# Predictions of a model fitted to DFT for known or invented materials (not first-principles results)

- monoclinic CoRh2Br2NO12 (Cm, #8): ML-HSE estimated band gap 0.77 eV
- monoclinic Hg2AsCl2 (C2/m, #12): ML-HSE estimated band gap 2.25 eV
- monoclinic Na2H4TeO6 (C2/m, #12): ML-G0W0 with spin-orbit coupling estimated band gap 6.42 eV
- Cs7RbLu16Cu8O32 (R3): ML-HSE estimated band gap 3.58 eV
- tetragonal Ac3La3TeSCl6 (P4mm, #99): ML-HSE estimated band gap 0.00 eV
- orthorhombic Be3TeO2 (Cmc21, #36): ML-HSE estimated band gap 4.18 eV
- monoclinic K3NpSn2Te6 (C2/m, #12): ML-HSE estimated band gap 0.00 eV
- triclinic BaScTa2Zn2Pd4O2 (P-1, #2): ML-HSE estimated band gap 0.00 eV